{"formula": "Bi2HgSTe10Zn7", "sg": "F222, orthorhombic", "case": "zinc diffusion via vacancies, ion charge: 2, path: the easiest", "xc": "ML-r2SCAN+rVV10 on a learned potential's paths", "migration barrier [eV]": 1.10}
{"formula": "BiF6Na2Rb", "sg": "R3, rhombohedral", "case": "bismuth diffusion via vacancies, ion charge: 1, path: the easiest", "xc": "ML-HSE06 on a learned potential's paths", "migration barrier [eV]": 1.85}
{"formula": "GdNbO3", "sg": "Pnma, orthorhombic", "case": "gadolinium diffusion via vacancies, ion charge: 3, path: the easiest", "xc": "ML-r2SCAN+U on a learned potential's paths", "migration barrier [eV]": 2.93}
{"formula": "AgAsO6Se", "sg": "P312, trigonal", "case": "selenium diffusion via vacancies, ion charge: 2, path: the easiest", "xc": "ML-r2SCAN on a learned potential's paths", "migration barrier [eV]": 1.79}
{"formula": "RbNi2CoO6", "sg": "C2/m", "case": "Co migration by the vacancy mechanism, charge: 3, path: the easiest", "xc": "ML-r2SCAN+U on a learned potential's paths", "migration barrier [eV]": 2.11}
{"formula": "Ag3AlMg", "sg": "P4/mmm, tetragonal", "case": "aluminum diffusion via vacancies, path: the easiest", "xc": "ML-r2SCAN on a learned potential's paths", "migration barrier [eV]": 0.81}
{"formula": "O20Ti9Zn3", "sg": "P1, triclinic", "case": "zinc diffusion via vacancies, ion charge: 2, path: the easiest", "xc": "ML-r2SCAN+U on a learned potential's paths", "migration barrier [eV]": 1.03}
{"formula": "ZrAl2 (zirconium dialuminide)", "sg": "I41/amd, tetragonal", "case": "aluminum diffusion via vacancies, path: the easiest", "xc": "ML-r2SCAN on a learned potential's paths", "migration barrier [eV]": 0.67}
{"formula": "Ba2OS", "sg": "I-42d", "case": "O migration by the vacancy mechanism, charge: -2, path: the easiest", "xc": "ML-HSE06 on a learned potential's paths", "migration barrier [eV]": 0.97}
{"formula": "Ca2O6TiZr", "sg": "Fm-3m, cubic", "case": "Ca_i diffusion, ion charge: 2, path: the easiest", "xc": "ML-HSE06 on a learned potential's paths", "migration barrier [eV]": 0.65}
{"formula": "CsKCrO4", "sg": "P21/m", "case": "Cs migration by the vacancy mechanism, charge: 2, path: the easiest", "xc": "ML-HSE06 on a learned potential's paths", "migration barrier [eV]": 0.59}
{"formula": "Sr2GeO4 (strontium orthogermanate)", "sg": "Pnma, orthorhombic", "case": "strontium diffusion via vacancies, ion charge: 2, path: the easiest", "xc": "ML-r2SCAN on a learned potential's paths", "migration barrier [eV]": 1.01}